At the ML-r²SCAN+rVV10 level, Zn3Be10S13 [P6_3] shows an average phonon frequency of 355 cm^-1.
According to ML-r2SCAN, CaNi4Zn [F-43m] has an average phonon frequency of 175 cm^-1.
According to ML-r²SCAN+rVV10, Rb3CrGa3PSe12 [P-1] has an average phonon frequency of 147 cm^-1.
According to ML-r2SCAN, Cu2CdSiTe2S2 [C2] has an average phonon frequency of 177 cm^-1.
At the ML-r²SCAN+rVV10 level, K6S2IBr [P4/mmm] shows an average phonon frequency of 109 cm^-1.
At the ML-r2SCAN level, HfSc7S8 [Fm-3m] shows an average phonon frequency of 220 cm^-1.
At the ML-r2SCAN level, SrAsP [Pm] shows an average phonon frequency of 164 cm^-1.
According to ML-r2SCAN, YTi [Pm-3m] has an average phonon frequency of 130 cm^-1.